Estimates, from a fitted model

Columns: ML-estimated formation enthalpy [eV per atom]; ML-estimated melting temperature [kelvin]; ML-estimated Debye characteristic temperature [K]
Fe4Cu9 0.08 1300 350
Mo6Ta7 -0.18 2900 321
NiHg3 0.03 660 130
La2CoMoO6 -2.8 1900 390
BaSO3 -2.5 1300 295
BrOF -0.44 290 175
BrFeO -1.3 1000 234
Na4Bi24 (Cmcm) -0.10 530 106
HfAl1.6Zn1.4 -0.46 1600 396
La5Mg3 (P63/mcm) -0.14 980 176
YbRhO3 (Pnma) -2.3 2000 395
Mo0.69Re0.31 0.02 2500 384
ErMn2SiH3O6 -2.3 1200 450
GaSbIrO6 -1.5 1500 496
Rb0.3Cs0.7H2N (P21/m) -0.33 520 188
HfSi2.55Zn0.45 -0.47 1600 454
Al6Zn23 (Fm-3m) -0.06 710 320
Ba2YMn3S10 -1.4 1300 271
Lu4Ta2O11 -3.6 2500 396
SrIrF6 -2.6 870 257
Eu2Sn2S7 -1.3 1300 245
Ag2W 0.36 1500 265
AgSi 0.09 950 306
AsH4BrO4 (Pnma) -1.0 490 264
WCo2 -0.02 1900 438
Mo0.83Nb0.17Se2 -0.79 1500 250
Ce2MnSn -0.54 1300 180
Er(NaO)3 -2.5 1600 438
ScO3 -2.4 1500 598
BaH4TeO6 -1.6 860 305
Ba2NdPd3O7 -2.1 1700 343
ZnCu2Rh -0.19 1300 344